Surrogate-model predictions

| formula | space group | system | functional | fixed-charge binding energy (q = -3) [eV] |
|---|---|---|---|---|
| 4H-SiC | P63mc | complex of Ni in place of one Si atom and a Si vacancy | ML-estimated HSE06 | -0.29 |